Machine-learning estimates for possibly hypothetical materials

ML-DFT-r2SCAN run on Ba2Y3AgIn4 (P-4m2) finished: plasma frequency = 2.24 eV
ML-DFT-r2SCAN run on ZnTi3Sb2 (P6_3/mmc) finished: plasma energy ħω_p (r2SCAN) = 2.19 eV
ML-DFT-r2SCAN run on V3Cr9Te4Pd39 (I4/mcm) finished: plasma frequency = 2.30 eV
ML-r²SCAN+rVV10 run on Nb6SiSb (F4_132) finished: plasma frequency = 2.61 eV